formula	symmetry	functional	resistivity ρ at 300 K [micro-ohm cm]
Mo7P	Pm-3	ML-r2SCAN	73
BaAg	P6_3/mmc, #194	ML-r2SCAN	35
ZrH2As2	P-3m1, #164	ML-r2SCAN	39
Cu2TaIn	P6_3mc, #186	ML-PBEsol	36
Sc5GeSe5	C2/m, #12	ML-PBEsol	26
V15Ga14Au	P-3m1, #164	ML-PBEsol	82
Y13NbCd2F3	P3	ML-PBEsol	189
Be3Re2Ir8W	Pmmm, #47	ML-PBEsol	14